Compound; Method; Interface energy E_int [J m-2]
zinc selenide (001) with an YPb2 overlayer; ML-r²SCAN; -0.85